# Machine-learning estimates for possibly hypothetical materials

ML-r2SCAN and HSE06 predicts that CrGa3(CO3)4 in C2 has an ε∞ of 3.24. ML-r2SCAN+rVV10 and HSE06 predicts that Na4MgWO6 in P-1 has an ε∞ of 3.26. ML-r2SCAN+U+rVV10 and HSE06 gives cobalt(II) iodide in R-3m, no. 166 an ε∞ of 4.98. ML-r2SCAN and r2SCAN+rVV10 gives niobium pentoxide in C2/m, no. 12 an ε∞ of 4.73.